Estimates for ideal, clean interfaces

When CrB-type NiB(010) on tetragonal TiAl(001) is calculated with ML-r2SCAN+rVV10, the ideal work of separation (W_sep) is 4.53 J/m2.
We ran ML-r2SCAN+rVV10 on I4/mcm Nb5Si3(110) on P4/mbm Nb3Si2(100) and found that its ideal work of separation (W_sep) is 4.03 J/m2.
We ran ML-r2SCAN+rVV10 on tetragonal HfH₂(101) on hexagonal Ti₅Si₃(10-11) and found that its ideal work of separation (W_sep) is 2.91 J/m2.
When orthorhombic Sr₃Sn₂O₇(100) on TiSi2-type RuAl₂(001) is calculated with ML-r2SCAN+rVV10, the ideal work of separation (W_sep) is 0.9 J/m2.